Estimates, from a fitted model

compound | ML-estimated θ_D [K]
Tb2Sc (P63/mmc) | 200
YSi$_2$C$_2$ | 610
GeSb | 220
Co$_{1.35}$Pd$_{0.65}$Zn$_{11}$ | 340
Mn0.5624Yb0.1406Fe0.247Co0.05 (Fmmm) | 340
TaMo (Im-3m) | 320
InNiP (Pnma, No. 62) | 310
Ba$_3$Al$_3$Ge$_2$SbO$_{14}$ | 440
Ca4Ge3Te10 | 180
Au0.6Pd0.4Te2 | 180
CaC$_2$Co$_2$ | 480
IrPd | 360
TaNa$_3$S$_4$ | 210
NdPt$_2$As$_2$ | 230
Ba$_{0.42}$Ni$_4$Sb$_{11.67}$Sn$_{0.33}$ | 260
Zn$_2$H$_{10}$NO$_2$F$_7$ | 360
FeSb | 320
NdCrSeSO | 310
VSnAs2 | 270
La$_{0.89}$Bi$_{0.11}$Co$_{1.91}$As$_2$ (I4/mmm, No. 139) | 310
GdSi$_2$Pd$_3$ | 290
Ni$_{0.1}$Ta$_{0.9}$ | 260
BiAsS$_4$ | 200
Mn0.02Hg0.98S | 140